# Predictions of a model fitted to DFT for materials that may not exist (not first-principles results)

- triclinic N2O5Ti4 (P1): ML-r²SCAN conduction-band effective mass 1.86 m₀
- Hf0.65Al0.35O1.82 glass: ML-r2SCAN+rVV10 (remark: a learned potential made the glass) mass per unit volume 7.78 g/cm3
- triclinic Ba2Ca3P6Zr (P1), N atom occupying a P lattice site: ML-r2SCAN+rVV10 with HSE06 band edges (remark: further charges may be stable) E(0/-1) - E_VBM 1.07 eV
- Al0.5625Ga0.4375As0.375Sb0.625/In0.125Ga0.875Sb on InP(001): ML-HSE06+SOC (remark: this method failed a lab check) valence-band edge of Al0.5625Ga0.4375As0.375Sb0.625 above that of In0.125Ga0.875Sb -0.63 eV
- tetragonal molybdenum disilicide (001)/vacancy-ordered double perovskite cesium zirconium chloride (111) Schottky contact: ML-r2SCAN+rVV10 with HSE06 band edges (remark: this method failed a lab check) Schottky barrier height for electrons 1.42 eV
- MgV3Ru4 (I4/mmm), neutral V vacancy, V-rich: ML-r²SCAN E_f 2.37 eV
- gallium nitride channel with an amorphous Al0.5B0.5O0.33N0.78 dielectric: ML-r2SCAN with hybrid band edges (remark: a learned potential made the glass; this method failed a lab check) conduction-band edge of Al0.5B0.5O0.33N0.78 above that of GaN 2.46 eV
- Na2Si2O5 (Pbcm): ML-r²SCAN conduction-band effective mass 0.50 m₀
- Al0.6Zr0.26Hf0.14O1.7 glass: ML-r²SCAN (remark: a learned potential made the glass) total dielectric constant (electronic + ionic) 14.0
- hexagonal Zr (P63/mmc), Si in dilute solid solution: ML-r²SCAN solution energy relative to the elemental solute -0.98 eV
- gallium (010) bonded to Al-terminated lithium aluminate (101) (γ-LiAlO2 structure): ML-r2SCAN+rVV10 with HSE06 band edges Schottky barrier height for electrons 2.86 eV
- vanadium (110) bonded to Mo-terminated dimolybdenum boride (001) (CuAl2 structure): ML-r2SCAN+rVV10 (remark: this method failed a lab check) work of separation W_sep 5.53 J/m²
- P63mc CdS(10-10) on Fm-3m Cu(100), fit 2: ML-r2SCAN+rVV10 (remark: this method failed a lab check) work of separation W_sep 1.44 J/m²
- gallium antimonide/In0.8125Al0.125Ga0.0625As0.75Sb0.25 heterojunction on GaSb(001): ML-HSE06+SOC (remark: this method failed a lab check) conduction-band edge of In0.8125Al0.125Ga0.0625As0.75Sb0.25 above that of GaSb -0.68 eV
- BaMg2Ta2O8 (I41/acd): ML-r²SCAN (remark: without LO-TO splitting) highest optical phonon frequency at Γ 871 cm^-1
- zinc (0001) bonded to tin dioxide (101) (rutile structure): ML-r2SCAN+rVV10 (remark: this method failed a lab check) work of separation W_sep 1.15 J/m²
- monoclinic Li2O4SiZn (Pc): ML-HSE static εr 6.28
- Cu3Au (111) bonded to barium oxide (110) (rock salt structure): ML-r2SCAN+rVV10 with HSE06 band edges Schottky barrier height for electrons 1.08 eV
- Gd3VO7 (Cmcm), Gd and V on each other's sites, charge: 0: ML-r²SCAN close anti-site pair energy 1.97 eV
- SrRuNi (Imma): ML-r²SCAN formation energy per atom 0.13 eV/atom
- P63/mmc Ta3AlC2(0001) on Fm-3m CaS(100): ML-r2SCAN+rVV10 with HSE06 band edges (remark: this method failed a lab check) Schottky barrier height for electrons 0.17 eV
- amorphous Ge55As12Ag4S29: ML-r2SCAN+rVV10 (remark: a learned potential made the glass) mass per unit volume 4.53 g/cm3
- tetragonal yttrium phosphate (100)/orthorhombic silicon disulfide (100): ML-r2SCAN+rVV10 with HSE06 band edges valence-band edge of YPO4 above that of SiS2 -1.73 eV
- monoclinic Mn8ScTa3 (Cm), (010) slab: ML-r²SCAN workfunction 4.04 eV
- orthorhombic Co2NiS6 (Pbca): ML-r²SCAN predicted band-gap energy 0.00 eV
- S0.44Ge0.41Sb0.15 glass: ML-r2SCAN+D3 (remark: a learned potential made the glass) energy of formation per atom -0.11 eV/atom
- orthorhombic F7FeSi (Pnna): ML-r2SCAN+U+rVV10 predicted band-gap energy 3.68 eV
- rhombohedral CuO6SbSc2 (R3), (3-2-12) slab: ML-r²SCAN ionisation energy 4.65 eV
- vanadium monoboride/cadmium selenide (0001) metal-semiconductor junction: ML-r2SCAN with HSE06 band edges (remark: this method failed a lab check) Schottky barrier height for electrons -0.50 eV
- rhombohedral RhS6Sc3 (R-3): ML-HSE predicted band-gap energy 1.79 eV
- orthorhombic Al2RhSi (Amm2): ML-r²SCAN plasma energy ħω_p 5.22 eV
- In0.625Ga0.375As0.9375P0.0625/InxGa1−xAs (x = 0.6875) heterojunction on InAs0.6875P0.3125(001): ML-HSE06+SOC (remark: this method failed a lab check) valence-band edge of In0.625Ga0.375As0.9375P0.0625 above that of In0.6875Ga0.3125As 0.01 eV